Learned estimates of DFT results for known or invented materials (not simulated directly).

* FeGaBi₂Se₆ (space group C2/c): ML-DFT (r2SCAN) isotopically pure average lattice thermal conductivity at 300 K (r2SCAN, BTE) 0.60 W/mK
* Sr0.5Pb0.5Zr0.75Sn0.25O3/KTa0.5Nb0.5O3 on Ba0.5Sr0.5Hf0.25Sn0.75O3(001): an ML model of a dielectric-dependent hybrid+SOC (remark: this method failed a lab check) conduction band offset of KTa₀.₅Nb₀.₅O₃ with respect to Sr₀.₅Pb₀.₅Zr₀.₇₅Sn₀.₂₅O₃ -1.90 eV
* Y₂Mn₃Ga₅Mo₄Ru₆ (space group I4/mmm): ML-DFT (r2SCAN) estimated band gap Eg 0.00 eV
* Ta3VN4 (space group Pm-3m), Ta and V on each other's sites, charge: 0: ML-DFT (r2SCAN) formation energy of a pair of neighbouring anti-site defects 0.01 eV
* ScMg₁₂ (space group I4/mmm), neutral vacancy on the magnesium sublattice (VMg), Mg-rich limit: ML-DFT (r2SCAN) energy of formation 0.80 eV
* LuNi₁₇As₃ (space group Cmcm): ML-DFT (r2SCAN) ΔHf -0.17 eV atom⁻¹
* Ba8RhAg2 (space group C2/m), neutral Rh vacancy, Rh-rich: ML-r2SCAN+rVV10 energy of formation 0.94 eV
* interface of germanium with Al₀.₆₈₇₅Ga₀.₃₁₂₅As₀.₈₇₅P₀.₁₂₅ (substrate: InP(001)): ML-HSE06+SOC (remark: this method failed a lab check) conduction band offset of Al₀.₆₈₇₅Ga₀.₃₁₂₅As₀.₈₇₅P₀.₁₂₅ with respect to Ge 0.40 eV
* Cs₃TaO₄(111) surface (space group Pmmn), from the bulk band edges: ML-r2SCAN+rVV10 E_vac − E_VBM 3.95 eV
* Sr4Nb2O9 (space group P21/c), F on O's site, in the growth that favours it most: ML-r2SCAN with HSE06 band edges (remark: further charges may be stable) midgap formation energy -0.85 eV
* In(101) on W5Si3(101) (W5Si3 structure): ML-r2SCAN+rVV10 (remark: this method failed a lab check) work of separation 2.24 J/m²
* CaCu₂S₂ (space group P3̄m1), chromium dopant on a copper site (CrCu): ML-r2SCAN with HSE06 band edges (remark: further charges may be stable) E(0/+1) - E_VBM 1.00 eV
* P-4m2 Ga2AsP(100) [zincblende (110)] on P63mc ZnS(0001)B [4H polytype], fit 2: ML-r2SCAN+rVV10 with HSE06 band edges valence band offset of Ga₂AsP with respect to ZnS 1.39 eV
* HfScTl3S8 (space group P-31m): ML-r2SCAN, quasi-harmonic to first order r2SCAN-calculated average linear thermal expansivity at T = 300 K 14.4 ×10⁻⁶ K⁻¹
* Ba3Nb4O12 (space group P4/mmm): ML-DFT (r2SCAN) bulk elastic modulus 191 GPa
* Fm3̄m Co₂MnSn(110) on P2₁/m titanium trisulfide (001): ML-r2SCAN+rVV10 (remark: this method failed a lab check) work of separation 1.56 J/m²
* AgAuCl₂ (space group C2/m): ML-r2SCAN+rVV10 CBM effective mass 0.53 m0
* BiAlO₃ (space group R3c), fluorine dopant on an oxygen site (FO): ML-hybrid DFT (HSE06) (remark: further charges may be stable) E(0/+1) - E_VBM 4.09 eV
* In₂WO₆ (space group P4₂/mnm): ML-DFT (r2SCAN) isotopically pure average lattice thermal conductivity at 300 K (r2SCAN, BTE) 12.0 W/mK
* Tl₅I₂F₃ (space group C2/m): ML-r2SCAN+rVV10 hole effective mass mp* 0.83 m0
* amorphous B₀.₅Al₀.₄W₀.₁O₀.₈₀₈N₀.₅₆₁: ML-r2SCAN with HSE06's shift (remark: a learned potential made the glass; this method failed a lab check) estimated Tauc bandgap Eg 4.08 eV
* TiN(001) on SnO2(110) (rutile structure): ML-r2SCAN+rVV10 with HSE06 band edges n-type SBH -0.60 eV
* Sc₅In₆ (space group Immm): ML-DFT (r2SCAN) bulk elastic modulus 66 GPa
* LiSrAs (space group P6₃/mmc), temp. 300 K: ML-r2SCAN+rVV10 phonon thermal conductivity of the isotopically pure crystal 4.2 W/mK
* ZrHSe(101̄1) surface (space group P6̄m2): ML-r2SCAN+rVV10 specific surface energy 0.92 J/m²
* Ba₃YV₂O₉ (space group P6₃/mmc), V–Y antisite pair, charge: 0: ML-DFT (r2SCAN) formation energy of a pair of neighbouring anti-site defects 1.75 eV
* amorphous Ge₇Sb₁₄Se₇₉: ML-hybrid DFT (HSE06) (remark: a learned potential made the glass) estimated electronic band gap ignoring tail states 1.83 eV
* Th₇Zr₃O₂₀(001) surface (space group P1̄): ML-DFT (r2SCAN) E_ads(S) from r2SCAN 0.75 eV
* amorphous 62.3Al₂O₃-13.2P₂O₅-24.6SiO₂ (mol%): ML-r2SCAN with HSE06's shift (remark: a learned potential made the glass; this method failed a lab check) estimated Tauc bandgap Eg 6.24 eV
* interface of Al₀.₅Ga₀.₅Sb with indium antimonide (substrate: Hg₀.₅Zn₀.₅Te(110)): ML-HSE06+SOC (remark: this method failed a lab check) valence band offset of Al₀.₅Ga₀.₅Sb with respect to InSb -0.36 eV
* Sc₃Pd₂Zn (space group P4/mmm): ML-DFT (r2SCAN) bulk elastic modulus 106 GPa
* amorphous 55Ta₂O₅-38.8TiO₂-6.2BaO (mol%): ML-r2SCAN+rVV10 (remark: a learned potential made the glass) tensile modulus 93 GPa